Q: What does ML-DFT-HSE06 give for B₂TiO₅ (space group Cmc2₁, No. 36)?
A: The refractive index is 1.9.

Q: What does ML-HSE06, of the electrons alone, at long wavelengths give for Nb₂Zr₂LaLi₃O₁₂ (space group R3, No. 146)?
A: The refractive index is 2.1.

Q: What does ML-r2SCAN and r2SCAN+rVV10 give for ZnInScF₆ (space group P1̄, No. 2)?
A: The refractive index is 1.63.

Task: estimate the ML-PBEsol+U result for Sc₃AsO₆ (space group R3̄, No. 148).
Answer: refractive index 2.2

Q: What does ML-DFT-HSE06 give for Ta₂Bi₂BaO₉ (space group Cmc2₁, No. 36)?
A: The refractive index is 2.2.

Q: What does ML-r2SCAN+U and HSE06 give for BaWF7 (space group P21/c)?
A: The refractive index is 1.53.

Q: What does ML-DFT-HSE06 give for NpBa₂K₂O₆ (space group C2/m, No. 12)?
A: The refractive index is 1.8.

Q: What does ML-DFT-r2SCAN give for Y₃InO₆ (space group Cm, No. 8)?
A: The refractive index is 2.0.

Q: What does ML-r2SCAN and HSE06 give for Lu2Mg4Cu2O9 (space group Pmmn)?
A: The refractive index is 2.0.

Q: What does ML-r2SCAN, of the electrons alone, at long wavelengths give for SrTlSeBr (space group R3m, No. 160)?
A: The refractive index is 2.2.

Q: What does ML-DFT-HSE06 give for PtIrV₃MnNd₃O₁₅ (space group C2/m, No. 12)?
A: The refractive index is 2.4.

Q: What does ML-r2SCAN, of the electrons alone, at long wavelengths give for NbCuN₂ (space group R3̄m, No. 166)?
A: The refractive index is 4.1.

Q: What does ML-r2SCANh, of the electrons alone, at long wavelengths give for Nb₂Ra₅O₁₀ (space group Cmc2₁, No. 36)?
A: The refractive index is 2.0.

Task: estimate the ML-DFT-r2SCAN result for Ta₃LaO₉ (space group C2, No. 5).
Answer: refractive index 2.2

Q: What does ML-DFT-HSE06 give for ZnS₂O₇ (space group P1̄, No. 2)?
A: The refractive index is 1.55.

Task: estimate the ML-PBEsol+U result for NaAlV3O8 (space group I4/mmm).
Answer: refractive index 2.3

Task: estimate the ML-r2SCANh, of the electrons alone, at long wavelengths result for ThTc2O6 (space group Pnma).
Answer: refractive index 2.6

Q: What does ML-DFT-HSE06 give for NaUO2(GaO3) (space group Cmm2)?
A: The refractive index is 1.8.

Task: estimate the ML-DFT-HSE06 result for CsCrIn3ClF12 (space group P1).
Answer: refractive index 1.51

Q: What does ML-r2SCAN, of the electrons alone, at long wavelengths give for Ta₂Ba₄O₉ (space group P3̄c1, No. 165)?
A: The refractive index is 1.9.

Q: What does ML-r2SCAN and r2SCAN+rVV10 give for CaSb₄Se₇ (space group P3̄m1, No. 164)?
A: The refractive index is 4.1.

Q: What does ML-DFT-HSE06 give for YBiO3 (space group P63/mmc)?
A: The refractive index is 2.1.

Task: estimate the ML-r2SCAN and r2SCAN+rVV10 result for Ta2BiIBr8Cl4 (space group P2).
Answer: refractive index 2.0

Q: What does ML-HSE06, on the structure from r2SCAN+U, of the electrons alone, at long wavelengths give for MnBi₂F₈ (space group C2/m, No. 12)?
A: The refractive index is 1.7.

Task: estimate the ML-DFT-HSE06 result for NaBiMo4O14 (space group I4).
Answer: refractive index 1.9

Task: estimate the ML-DFT-HSE06 result for RbCON₄Cu (space group P1̄, No. 2).
Answer: refractive index 1.7

Task: estimate the ML-DFT-HSE06 result for CuGa3Se5 (space group C222).
Answer: refractive index 2.7

Q: What does ML-DFT-r2SCAN give for HoLiO₂ (space group P2₁/c, No. 14)?
A: The refractive index is 1.9.

Q: What does ML-HSE06, of the electrons alone, at long wavelengths give for Ga₃Cd₃Ba₂N₃O₅ (space group Pmn2₁, No. 31)?
A: The refractive index is 2.2.

Q: What does ML-HSE06, of the electrons alone, at long wavelengths give for Pa₂O₅ (space group C2/c, No. 15)?
A: The refractive index is 2.1.

Task: estimate the ML-r2SCAN and r2SCAN+rVV10 result for Fe₂GeS₄ (space group Pnma, No. 62).
Answer: refractive index 3.0

Task: estimate the ML-DFT-r2SCAN result for Ca4BeCdBi4O12 (space group C2/m).
Answer: refractive index 2.2